Estimates, from a fitted model

For each compound: ML-estimated volume per atom [Å^3]; ML-estimated Debye temperature [K]; ML-estimated α_L [×10⁻⁶ K⁻¹]; ML-estimated shear modulus μ [gigapascals]; ML-estimated room-temperature thermal conductivity [W/(m K)]
Li6SbS5Cl | 19.36 313 23.8 15 1.26
TlFeGe3NO4 | 16.18 291 9.3 30 2.23
GaCuCF4O | 13.68 248 20.1 12 1.31
K2IrP4F2O8 | 16.16 280 23.5 15 1.79
K2Te2PHO10 | 13.81 362 18.4 29 1.35
Be2Te7F6 (Pnnm) | 22.8 182 21.9 12 1.61
orthorhombic Hf2Sn3 (No. 43) | 22.2 259 11.6 55 10.4
KCaBeSi2O6F | 12.65 565 11.1 46 2.10
Ag2CoSbF7 | 14.43 220 20.7 15 0.62
Cs2VAgSe4 | 33.6 133 24.7 7.3 0.56
K2EuCuNiF9 | 14.06 324 16.3 27 1.74
Pr3Ge6N11 | 13.70 479 5.8 78 6.0
rhombohedral Bi2S0.45Se2.55 (No. 166) | 28.1 183 15.3 21 0.97
Ga6HCNO10 | 11.08 458 9.4 47 2.94
orthorhombic BaH14C4I4N2F2 (No. 62) | 15.44 165 29.9 4.8 1.10
Eu6Tl5Cu9Ni6O29 | 12.22 299 11.3 46 2.55
K2BaMo2O8·2H2O | 14.14 271 23.3 15 1.20
LaFeOS | 17.43 307 12.7 41 2.44
Na2ReO3 | 11.29 436 17.3 59 4.59
Br0.3NOF0.7 | 16.11 169 35.4 4.8 1.44
EuCu7O12 | 9.85 497 9.2 78 8.4
tetragonal SrMnSi4O10 (No. 130) | 13.61 463 6.6 35 2.52
Sr3Al2O5F2 | 12.90 528 12.0 67 3.02
Rb3W2Cl9 | 27.1 161 30.4 9 1.11
CrFeHSeO7 | 12.04 376 9.7 30 2.95
Tm3Fe5O12 | 11.62 504 8.2 74 5.4
hexagonal La3GaMoS3O6 (No. 176) | 16.28 341 10.1 44 1.87
trigonal MgNi2TeO12 (No. 162) | 13.85 373 13.7 29 5.2
HoPS3 | 21.7 260 12.6 24 1.36
As(SCl)2 | 26.2 174 32.1 6.9 1.38
CaYCuS3 | 20.6 323 13.7 33 1.83
CuRh2S3.9Se0.1 | 16.78 277 8.7 34 3.70